1. a-In$_{0.74}$Mg$_{0.17}$W$_{0.05}$Sn$_{0.04}$O$_{1.51}$: ML-r2SCAN+rVV10 (remark: a learned potential made the glass) Young's modulus E 108 GPa
2. a-Co$_{0.73}$P$_{0.1}$N$_{0.17}$: ML-r²SCAN (remark: a learned potential made the glass; the modulus is about 15% above a fully relaxed glass's) Young's modulus E 158 GPa